{"formula": "NbCa4O12 (niobium calcium oxide)", "sg": "C2/c", "case": "absolute temperature 300 K", "xc": "ML-r²SCAN", "isotopically pure κ_ph [W m⁻¹ K⁻¹]": 2.72}
{"formula": "EuWO4F", "sg": "P21/c", "case": "at 300 K", "xc": "ML-r²SCAN", "isotopically pure κ_ph [W m⁻¹ K⁻¹]": 2.31}
{"formula": "Cu2MgF6 (copper magnesium fluoride)", "sg": "Pnnm", "case": "absolute temperature 300 K", "xc": "ML-r²SCAN", "isotopically pure κ_ph [W m⁻¹ K⁻¹]": 4.6}
{"formula": "C6H16N4O6", "sg": "P2_1/c", "case": "absolute temperature 300 K", "xc": "ML-r²SCAN", "isotopically pure κ_ph [W m⁻¹ K⁻¹]": 1.63}
{"formula": "Sr3Sc2O6", "sg": "R-3c", "xc": "ML-r²SCAN", "mean κ_lat at 300 K with no phonon–isotope scattering (r2SCAN phonon BTE) [W m⁻¹ K⁻¹]": 3.6}
{"formula": "Mn4CsAsTe3", "sg": "Amm2", "case": "absolute temperature 300 K", "xc": "ML-r2SCAN+rVV10", "isotopically pure κ_ph [W m⁻¹ K⁻¹]": 0.97}
{"formula": "Gd5Mo2O12 (gadolinium molybdenum oxide)", "sg": "P1", "case": "absolute temperature 300 K", "xc": "ML-r2SCAN+U", "isotopically pure κ_ph [W m⁻¹ K⁻¹]": 6.6}
{"formula": "Sn4Sr4NaN8F", "sg": "P4nc", "case": "absolute temperature 300 K", "xc": "ML-r²SCAN", "isotopically pure κ_ph [W m⁻¹ K⁻¹]": 2.25}
{"formula": "RbAlCdAg2S4", "sg": "C2", "case": "temperature: 300", "xc": "ML-r²SCAN", "mean κ_lat at 300 K with no phonon–isotope scattering (r2SCAN phonon BTE) [W m⁻¹ K⁻¹]": 0.49}
{"formula": "LiZn2AlSe4 (lithium zinc aluminum selenide)", "sg": "I-42m", "xc": "ML-r²SCAN", "mean κ_lat at 300 K with no phonon–isotope scattering (r2SCAN phonon BTE) [W m⁻¹ K⁻¹]": 11.9}
{"formula": "MgAg2SiSeS3", "sg": "P2_1/c", "xc": "ML-r²SCAN", "mean κ_lat at 300 K with no phonon–isotope scattering (r2SCAN phonon BTE) [W m⁻¹ K⁻¹]": 0.51}
{"formula": "Ti-Pt-Sn compound TiPtSn", "sg": "F-43m", "xc": "ML-r²SCAN", "mean κ_lat at 300 K with no phonon–isotope scattering (r2SCAN phonon BTE) [W m⁻¹ K⁻¹]": 18.3}